ML estimates for known or invented materials.

When V2MoAl in Ama2 is calculated with ML-DFT-r2SCAN, the estimated E_gap is 0.00 eV.
When Sr2Zr15Si2B18 in Immm is calculated with ML-DFT-r2SCAN, the Drude plasma frequency is 2.63 eV.
We ran ML-r²SCAN+rVV10 on Immm Nb3B4(001) on P4/mmm CuY(110), fit 4 (remark: this method failed a lab check) and found that its ideal work of separation is 3.24 J m-2.
When InxGa1−xAs (x = 0.25)/HgxZn1−xTe (x = 0.25) on CdSe(001) is calculated with ML-HSE06 + spin-orbit coupling (remark: this method failed a lab check), the valence band lineup (In0.25Ga0.75As measured from Hg0.25Zn0.75Te) is 0.10 eV.
We ran ML-HSE06 + spin-orbit coupling on GaAs/Al0.375Ga0.625As0.75P0.25 on GaAs(110) (remark: this method failed a lab check) and found that its valence band lineup (GaAs measured from Al0.375Ga0.625As0.75P0.25) is 0.30 eV.
When La2O2S in P-3m1 is calculated with ML-HSE06 with spin-orbit coupling where it matters, over all directions, the electron effective mass is 0.82 m_0.
When Sc3Au2Ge in P4/mmm is calculated with ML-DFT-r2SCAN, the estimated E_gap is 0.00 eV.
We ran ML-DFT-HSE06 on a P substitutional on Ga in CuGaTeS in I2_12_12_1 (remark: further charges may be stable) and found that its (+/0) thermodynamic transition level above the valence band edge is 0.53 eV.
When a CuZn (110) contact to PdS2 monolayer is calculated with ML-r²SCAN+rVV10 with HSE06 band edges (remark: this method failed a lab check), the electron Schottky barrier is 0.60 eV.
We ran ML-DFT-r2SCAN on the (0001) surface plane of Sr2Si3O8 in P-3 and found that its ionisation energy is 4.13 eV.
We ran ML-r²SCAN+rVV10 on Zr3AlN (010) covered by Co2FeGa (111) (remark: this method failed a lab check) and found that its ideal work of separation is 4.75 J m-2.
When a-TiO2-ZrO2-BaO (33 mol% ZrO2 and 19 mol% BaO, balance TiO2) is calculated with ML-r²SCAN+rVV10 (remark: a learned potential made the glass), the material density is 4.74 g/cm^3.
When Ta18Al7Ga5Cu4 in R3m is calculated with ML-DFT-r2SCAN, the shear modulus is 93 GPa.
When Ti2Zn2Cd3Cu7 in Pm-3m is calculated with ML-DFT-r2SCAN, the shear modulus is 40.7 GPa.
We ran ML-DFT-r2SCAN on a-La2O3-P2O5-B2O3-Al2O3 (16 mol% P2O5, 8 mol% B2O3 and 8 mol% Al2O3, balance La2O3) (remark: a learned potential made the glass) and found that its static relative permittivity εr is 19.0.
When a PtY electrode on ZrO2, with 2 O/nm² at the interface is calculated with ML-DFT-r2SCAN (remark: a learned potential made the glass), the W_sep (unrelaxed) is 3.70 J m-2.
We ran ML-r²SCAN+rVV10 on Fr2RbTlCl6 in Fm-3m and found that its electron effective mass is 0.66 m_0.
When O vacancy in AuSbOSe in P21 is calculated with ML-DD-RSH-CAM (remark: further charges may be stable), the (+/0) thermodynamic transition level above the valence band edge is 0.69 eV.
When a Re3Hf electrode on HfSiO4, with 2 O/nm² at the interface is calculated with ML-DFT-r2SCAN (remark: a learned potential made the glass), the W_sep (unrelaxed) is 2.26 J m-2.
We ran ML-r²SCAN+rVV10 on Ra3Al2P4 in C2/c and found that its average lattice thermal conductivity κL at 300 K without isotope scattering (Boltzmann transport equation, r2SCAN) is 1.48 W m-1 K-1.
We ran ML-DFT-r2SCAN on K2Ba10Si4O19 in P4/m and found that its static relative permittivity is 17.6.
When La2PdAl10 in I4/mmm is calculated with ML-DFT-r2SCAN, the Drude plasma frequency is 3.34 eV.
When InxGa1−xP (x = 0.375)/GaAs1−xSbx (x = 0.6875) on InP(001) is calculated with ML-HSE06 + spin-orbit coupling (remark: this method failed a lab check), the conduction band lineup (GaAs0.3125Sb0.6875 measured from In0.375Ga0.625P) is 0.09 eV.
We ran ML-DFT-r2SCAN on Sm3Ge6N11 in P4bm and found that its formation enthalpy is -0.69 eV atom⁻¹.